Estimates for ideal, clean interfaces

Calculations on Zr(0001) [P6_3/mmc]/Ag2GeO3(001) [P2_12_12_1] with estimated r²SCAN+rVV10 (remark: this method failed a lab check: work of separation) yield a work per unit area to separate the interface into two free surfaces of 3.89 J/m2. With estimated r²SCAN+rVV10, we obtain for Sc3InN(100) [Pm-3m]/ScPO4(110) [I4_1/amd] (remark: this method failed a lab check: work of separation) a work per unit area to separate the interface into two free surfaces of 1.35 J/m2. With estimated r²SCAN+rVV10, we obtain for TlInS2(0001) [P6_3/mmc]/WSe2(0001) [P6_3/mmc] a work per unit area to separate the interface into two free surfaces of 0.22 J/m2. With estimated r²SCAN+rVV10, we obtain for MgBe2N2(10-11) [P-3m1]/CsS(011) [Immm] a work per unit area to separate the interface into two free surfaces of 0.31 J/m2.